Machine-learning estimates, not calculations

We ran ML-predicted HSE on titanium interstitial migration in β-Si₃N₄ (P6₃/m) (q = +3) and found that its migration barrier is 0.67 eV.

When diffusion of the Cl_P-V_P complex in zinc-blende InP (F-43m) (q = +1) is calculated with surrogate r²SCAN, the migration barrier is 2.19 eV.

We ran estimated r²SCAN on Re migration by the vacancy mechanism in SiC (F-43m) (3C, on Si's site, paired with a vacancy of Si, charge +1) and found that its migration barrier is 4.78 eV.

We ran estimated r²SCAN on sodium interstitial migration in bixbyite Y₂O₃ (Ia-3) (q = +1) and found that its migration barrier is 1.35 eV.

We ran ML-predicted r²SCAN on nitrogen interstitial migration in monoclinic HfO₂ (P2₁/c) (q = +3) and found that its migration barrier is 1.84 eV.

We ran ML-estimated HSE on platinum interstitial migration in rhombohedral YOF (R-3m) (q = +1) and found that its migration barrier is 1.58 eV.

When cobalt interstitial migration in θ-Al₂O₃ (C2/m) (q = +2) is calculated with ML-predicted HSE, the migration barrier is 0.48 eV.

We ran estimated r²SCAN on silicon interstitial migration in zinc-blende ZnTe (F-43m) (q = +1) and found that its migration barrier is 0.72 eV.

When diffusion of the W_Ga-V_Ga complex in zinc-blende GaAs (F-43m) (q = 0) is calculated with ML-predicted r²SCAN, the migration barrier is 2.26 eV.

We ran surrogate r²SCAN on diffusion of the Ge_Zn-V_Zn complex in zinc-blende ZnSe (F-43m) (q = -2) and found that its migration barrier is 1.6 eV.

We ran ML-r²SCAN on phosphorus interstitial migration in wurtzite GaN (P6₃mc) (q = +5) and found that its migration barrier is 2.37 eV.

We ran ML-estimated r²SCAN on diffusion of the As_C-V_C complex in rock-salt TaC (Fm-3m) and found that its migration barrier is 4.12 eV.

We ran ML-r²SCAN on S migration by the vacancy mechanism in AlN (P63mc) (wurtzite, on N's site, paired with a vacancy of N, charge 0) and found that its migration barrier is 5.16 eV.

When diffusion of the Se_O-V_O complex in anatase TiO₂ (I4₁/amd) (q = +2) is calculated with estimated r²SCAN, the migration barrier is 2.16 eV.

When diffusion of the W_C-V_C complex in diamond-cubic C (Fd-3m) (q = +2) is calculated with ML-r²SCAN, the migration barrier is 8 eV.

When bromine interstitial migration in zinc-blende BN (F-43m) (q = +1) is calculated with surrogate r²SCAN, the migration barrier is 2.52 eV.

When ruthenium interstitial migration in zinc-blende BAs (F-43m) (q = +2) is calculated with surrogate r²SCAN, the migration barrier is 2.12 eV.

We ran ML-estimated HSE on titanium interstitial migration in orthorhombic Si₂N₂O (Cmc2₁) (q = +1) and found that its migration barrier is 0.77 eV.

When molybdenum interstitial migration in rutile SnO₂ (P4₂/mnm) (q = +1) is calculated with surrogate HSE, the migration barrier is 1.11 eV.

When silver interstitial migration in zircon-type ZrSiO₄ (I4₁/amd) (q = +2) is calculated with ML-predicted r²SCAN, the migration barrier is 0.26 eV.

We ran ML-predicted r²SCAN on Zr migration by the interstitial mechanism in ZnO (P63mc) (wurtzite, charge +2) and found that its migration barrier is 1.05 eV.

When C migration by the interstitial mechanism in HfSiO4 (I41/amd) (zircon-type, charge 0) is calculated with ML-predicted r²SCAN, the migration barrier is 1.86 eV.

We ran estimated r²SCAN on vanadium migration by the interstitial mechanism in La2O3 (P-3m1) (hexagonal, charge +3) and found that its migration barrier is 1.58 eV.

We ran ML-predicted r²SCAN on hafnium interstitial migration in ordered zinc-blende InGaAs₂ (P-4m2) (q = +2) and found that its migration barrier is 1.15 eV.

When diffusion of the N_Mo-V_Mo complex in bcc Mo (Im-3m) is calculated with estimated r²SCAN, the migration barrier is 1.48 eV.

When tungsten interstitial migration in ordered crystalline InGaZnO₄ (P2/m) (q = +2) is calculated with surrogate r²SCAN, the migration barrier is 1.15 eV.

When cobalt interstitial migration in rutile GeO₂ (P4₂/mnm) (q = +3) is calculated with ML-predicted HSE, the migration barrier is 1.41 eV.

When manganese interstitial migration in ordered ferroelectric HfZrO₄ (Pc) (q = +3) is calculated with estimated r²SCAN, the migration barrier is 2.43 eV.

We ran estimated r²SCAN on diffusion of the Fe_In-V_In complex in bixbyite In₂O₃ (Ia-3) (q = -4) and found that its migration barrier is 1.88 eV.

When diffusion of the In_Ni-V_Ni complex in orthorhombic NiSi (Pnma) is calculated with ML-estimated r²SCAN, the migration barrier is 2.57 eV.

When cobalt interstitial migration in monoclinic ZrO₂ (P2₁/c) (q = 0) is calculated with estimated r²SCAN, the migration barrier is 2.04 eV.

When diffusion of the Sr_Ca-V_Ca complex in fluorite-type CaF₂ (Fm-3m) (q = -2) is calculated with estimated r²SCAN, the migration barrier is 2.51 eV.